| Crystal | Symmetry | Case | Theory | Work function Φ [eV] |
|---|---|---|---|---|
| GdNi2Ge2 | I4/mmm | (105) surface | ML-r2SCAN meta-GGA | 3.84 |
| orthorhombic Fe3 Hg1 Mo4 O16 Sn2(150) surface | Immm | - | ML-r2SCAN meta-GGA | 4.73 |
| rhombohedral Ag13 Ca6 Er6 Mg5(0001) surface | R-3m | - | ML-r2SCAN meta-GGA | 2.89 |
| hexagonal Ga4 In6 Rb5 Ta5(0001) surface | P63/mmc | - | ML-r2SCAN meta-GGA | 2.00 |
| monoclinic Cu5 O3(31-2) surface | C2/m | - | ML-DFT (PBEsol) | 5.37 |
| orthorhombic Ba1 Cr1 O1 S2 V1(121) surface | Imma | - | ML-r2SCAN meta-GGA | 3.16 |
| tetragonal Au9 Si4 Sr1(213) surface | I4/mcm | - | ML-r2SCAN meta-GGA | 4.50 |
| Ti6CoCu | Pm-3 | (201) surface | ML-r2SCAN meta-GGA | 3.85 |
| Hf5N2 | C2/c | (010) surface | ML-r2SCAN+rVV10 | 3.44 |
| orthorhombic Ge1 La2 Se3 Sr2(001) surface | Pmma | - | ML-r2SCAN+rVV10 | 2.48 |
| hexagonal Ga3 Ta2 Zr3(10-11) surface | P63/mcm | - | ML-r2SCAN meta-GGA | 3.65 |
| TiSbS | P213 | (110) surface | ML-r2SCAN meta-GGA | 4.73 |
| tetragonal platinum manganese(100) surface | P4/nmm | - | ML-DFT-LDA | 4.67 |
| Ta7Mn4Fe3Ge2C8 | R-3m | (11-23) surface | ML-r2SCAN meta-GGA | 4.13 |
| Al5Ga6Fe20Ni12 | Cm | (210) surface | ML-r2SCAN meta-GGA | 4.46 |
| orthorhombic Ca3 Ir1 Sr1(104) surface | Pbcm | - | ML-r2SCAN meta-GGA | 2.69 |